Estimates from a network trained on simulations.

[ML-r²SCAN+rVV10] Co2FeAl(100) [Fm-3m] on BaTiO3(100) [P4mm], fit 2 (remark: this method failed a lab check): work of separation = 3.14 J/m²
[ML-r²SCAN+rVV10] C2/m In2Ge2O7(010) on Pnnm FeAs2(001) (remark: this method failed a lab check): work of separation = 1.64 J/m²
[ML-r²SCAN+rVV10] NbB2(10-11) [P6/mmm] on TiC(100) [Fm-3m] (remark: this method failed a lab check): work of separation = 2.72 J/m²
[ML-r²SCAN+rVV10] MnIr(112) [P4/mmm] on InGaP2(100) [P-4m2] [zincblende (110)] (remark: this method failed a lab check): work of separation = 2.84 J/m²